Q: What does ML-r2SCAN+rVV10 give for C4H4CuN2O4Re in P21/c?
A: The electron band mass is 7.3 mₑ.

Task: estimate the ML-r2SCAN+rVV10 result for O15H24CrS3 in R3.
Answer: electron band mass 21.3 mₑ

Task: estimate the ML-r²SCAN result for CaLaMgTaO6 in P-1.
Answer: electron band mass 2.52 mₑ

Q: What does ML-r2SCAN+rVV10 give for BiGaHf2Ti4O16 in P-1?
A: The electron band mass is 1.57 mₑ.